Sr2Cu3O3S2 in Pbam by ML-DFT-r2SCAN (remark: without LO-TO splitting) => top optical phonon 564 cm⁻¹
LiSb2IrO6 in P2_1/c by ML-DFT-r2SCAN (remark: without LO-TO splitting) => top optical phonon 689 cm⁻¹
Hf2YAsO8 in P-4 by ML-DFT-r2SCAN (remark: without LO-TO splitting) => top optical phonon 776 cm⁻¹
Li5Ta4Cu15Ru6O30 in P-1 by ML-r²SCANh (remark: without LO-TO splitting) => top optical phonon 820 cm⁻¹
Cd2AlTaO6 in R-3 by ML-DFT-r2SCAN (remark: without LO-TO splitting) => top optical phonon 823 cm⁻¹
Sc2SnO5 in P-1 by ML-r²SCAN+rVV10 (remark: without LO-TO splitting) => top optical phonon 729 cm⁻¹
YS2 in C2/m by ML-DFT-r2SCAN (remark: without LO-TO splitting) => top optical phonon 472 cm⁻¹
LiScHfS4 in Imma by ML-DFT-r2SCAN (remark: without LO-TO splitting) => top optical phonon 387 cm⁻¹
HfMgGa3N5 in I-42m by ML-DFT-r2SCAN (remark: without LO-TO splitting) => top optical phonon 749 cm⁻¹
Tb2Te3 in Fddd by ML-r²SCAN+rVV10 (remark: without LO-TO splitting) => top optical phonon 164 cm⁻¹
Mg2Zn2TeS3 in C2 by ML-HSEsol (remark: without LO-TO splitting) => top optical phonon 348 cm⁻¹
Ba2HfO2S2 in I4/mmm by ML-DFT-HSE06 (remark: without LO-TO splitting) => top optical phonon 474 cm⁻¹
HfTa2Si6 in C222 by ML-DFT-r2SCAN (remark: without LO-TO splitting) => top optical phonon 414 cm⁻¹
MnP2 in Pa-3 by ML-DFT-r2SCAN (remark: without LO-TO splitting) => top optical phonon 443 cm⁻¹
FeRuSeS3 in P2/m by ML-DFT-r2SCAN (remark: without LO-TO splitting) => top optical phonon 416 cm⁻¹
Fe2(PSe4)3 in R-3c by ML-r²SCAN+U (remark: without LO-TO splitting) => top optical phonon 448 cm⁻¹